- junction between BaxSr1−xTiO3 (x = 0.5) and NaTaxSb1−xO3 (x = 0.5), strained to PbTiO3 (001): an ML model of a dielectric-dependent hybrid+SOC (remark: this method failed a lab check) conduction band offset E_c(NaTa0.5Sb0.5O3) − E_c(Ba0.5Sr0.5TiO3) 0.9 eV
- BiNbO4 in C2/c: ML-r²SCANh static k value 63
- HfO2 (111) (baddeleyite structure) covered by Pt3Sn (111): ML-r²SCAN+rVV10 with HSE06 band edges Φ_Bn 2.3 eV
- Pnnm OsP2(101) on Immm Na2PtO2(001): ML-r²SCAN+rVV10 with HSE06 band edges valence band offset E_v(OsP2) − E_v(Na2PtO2) 0.5 eV
- AsS3 in Cm: ML-r²SCAN+rVV10 effective mass of a hole (m*_h) 1.6 m₀
- junction between GaAs1−xSbx (x = 0.625) and In0.875Al0.125As0.5625P0.4375, strained to InP (001): ML-HSE06+SOC (remark: this method failed a lab check) conduction band offset E_c(In0.875Al0.125As0.5625P0.4375) − E_c(GaAs0.375Sb0.625) -0.3 eV
- ordered Mg0.75Cd0.25S in P-43m, vanadium atom occupying a Mg lattice site: ML-HSE06 (remark: further charges may be stable) charge-state transition level (0/-) referenced to the VBM 4.0 eV
- Nb2CuSe4 in P3m1: ML-r²SCAN+rVV10 bulk modulus K 66 GPa
- junction between β-Al0.5In0.25Ga1.25O3 and β-Al1.25In0.25Ga0.5O3, strained to β-Al1.25Ga0.75O3 (−201): an ML model of a dielectric-dependent hybrid+SOC (remark: this method failed a lab check) conduction band offset E_c(β-Al1.25In0.25Ga0.5O3) − E_c(β-Al0.5In0.25Ga1.25O3) 0.5 eV
- 1L α-In2Se3 (tetrahedral In down) contacted by VSe2: ML-r²SCAN+rVV10 with HSE06 band edges (remark: this method failed a lab check) Φ_Bn 1.1 eV
- 1L SnO contacted by CoSi2 (110): ML-r²SCAN+rVV10 work per unit area to rigidly separate the interface 1.4 J m⁻²
- Pb(001) on In2O3(0001) (corundum structure): ML-r²SCAN+rVV10 (remark: this method failed a lab check) ideal work of separation 1.0 J m⁻²